Estimated by a model fitted to DFT

When a P3$_1$21 tellurium(10-10)/R-3m Ca$_2$PI(10-14) junction is calculated with surrogate r2SCAN+rVV10, the work of separation (WoS) is 0.62 J/m^2.

We ran surrogate r2SCAN+rVV10 on titanium nitride (001) on top of C49-structured titanium disilicide (010) (remark: this method has passed no lab check, and failed one on pairs that react) and found that its interfacial cleavage energy is 2 J/m^2.